ML estimates for real and hypothetical materials (not calculations):

ML-r2SCAN meta-GGA run on triclinic Li12Be9Sn3PtO23 in P1, no. 1 finished: static dielectric constant = 9.0
ML-r2SCAN meta-GGA run on triclinic Ba2Sb2O7 in P-1, no. 2 finished: static dielectric constant = 11.2
ML-r2SCAN meta-GGA run on rhombohedral silver iodate in R3c, no. 161 finished: static dielectric constant = 11.4
ML-r²SCAN and r²SCAN+rVV10 run on Ga6Te5Se in P-1 finished: static dielectric constant = 10.2
ML-r2SCAN meta-GGA run on Y3ZrSb4S6O31 in R3 finished: static dielectric constant = 13.1
ML-r²SCAN+U and HSE06 run on monoclinic Ba7Nb8V4Pt14O36 in P21/c, no. 14 finished: static dielectric constant = 21.8
ML-r²SCAN and HSE06 run on orthorhombic Ra2La4CuPtO10 in Cmmm, no. 65 finished: static dielectric constant = 25.9
ML-PBEsol+U run on monoclinic YMnInO5 in P21/c, no. 14 finished: static dielectric constant = 18.1
ML-r²SCAN0 run on trigonal KHgInF6 in P-31c, no. 163 finished: static dielectric constant = 5.79
ML-r²SCAN and r²SCAN+rVV10 run on W4SeS7 in P3112 finished: static dielectric constant = 10.5
ML-r²SCAN and HSE06 run on K2NaCuF6 elpasolite finished: static dielectric constant = 6.36
ML-r2SCAN meta-GGA run on Cs2CdGe2S6 in Cc finished: static dielectric constant = 8.0